Q: What does ML-HSE06+SOC give for the Cd$_{0.25}$Mg$_{0.75}$Se$_{0.75}$Te$_{0.25}$/Mg$_{0.75}$Hg$_{0.25}$Se interface grown on InP(001) (remark: this method failed a lab check)?
A: The conduction band offset E$_c$(Hg$_{0.25}$Mg$_{0.75}$Se) − E$_c$(Cd$_{0.25}$Mg$_{0.75}$Se$_{0.75}$Te$_{0.25}$) is -0.54 eV.

Q: What does ML-r2SCAN+rVV10 give for Na2CdSiTe2Se2 (C2)?
A: The average electron effective mass is 0.31 m0.

Task: estimate the ML-DFT-r2SCAN result for orthorhombic ordered Ba$_{0.125}$Sr$_{0.75}$Ca$_{0.125}$ (Fmm2) (remark: without LO-TO splitting).
Answer: highest optical phonon frequency at Γ 140 1/cm

Task: estimate the ML-DFT-HSE06 result for the (0001) surface plane of trigonal Sr$_3$Mg$_2$Na$_2$Sb$_4$ (P$\bar{3}$m1) (from the bulk band edges).
Answer: E$_{vac}$ − E$_{VBM}$ 3.18 eV

Q: What does ML-r2SCAN with HSE06 band edges give for a F$_\text{O}$ center in monoclinic PbTiO$_4$ (Pc) (remark: further charges may be stable)?
A: The transition level ε(0/+) measured from the VBM is 2.43 eV.

Task: estimate the ML-r2SCAN with HSE06 band edges result for a film of VPt$_2$ on InAlAs$_2$(110) (remark: this method failed a lab check).
Answer: n-type SBH 0.55 eV

Task: estimate the ML-DD-RSH-CAM with spin-orbit coupling result for tetragonal ordered ZnSn$_{0.5}$Ge$_{0.5}$Sb$_2$ (I$\bar{4}$).
Answer: estimated electronic band gap 0.35 eV

Q: What does ML-r2SCAN+rVV10 give for melt-quenched amorphous hafnium strontium lanthanum barium oxide (Sr/(Hf+Sr+La+Ba) = 0.23, La/(Hf+Sr+La+Ba) = 0.2, Ba/(Hf+Sr+La+Ba) = 0.13) (remark: a learned potential made the glass)?
A: The Young's modulus E is 81 GPa.

Task: estimate the ML-r2SCAN with HSE06 band edges result for a N$_\text{O}$ center in tetragonal Ba$_4$Hf$_3$O$_{10}$ (I4/mmm) (remark: further charges may be stable).
Answer: transition level ε(-/0) measured from the VBM 2.01 eV

Task: estimate the ML-r2SCAN+U result for orthorhombic Co$_2$VO$_5$ (Pnnm).
Answer: estimated electronic band gap 0.80 eV

Q: What does ML-DFT-r2SCAN give for the (102) surface plane of orthorhombic MgPdSn (Pnma)?
A: The surface energy γ is 0.91 J/m².

Task: estimate the ML-DFT-r2SCAN result for tetragonal Na$_4$PuMg$_2$Sc$_2$Te$_5$S$_4$ (I$\bar{4}$2m).
Answer: estimated electronic band gap 0.31 eV

Q: What does ML-r2SCAN+rVV10 give for a Zn(0001) coating on LiF(001) (remark: this method failed a lab check)?
A: The reversible work per unit area to separate the interface into two free surfaces is 0.28 J/m².

Q: What does ML-DFT-r2SCAN give for trigonal SrPdRuO$_6$ (P312)?
A: The Drude plasma energy ħΩ_p is 0.78 eV.

Task: estimate the ML-DFT-r2SCAN result for crystalline SbN on amorphous ZrO2 (remark: a learned potential made the glass; this method failed a lab check).
Answer: gate electrode EWF 4.17 eV

Task: estimate the ML-r2SCAN+rVV10 with HSE06 band edges result for a Zn(0001) coating on baddeleyite-structured HfO$_2$(111).
Answer: n-type SBH 1.50 eV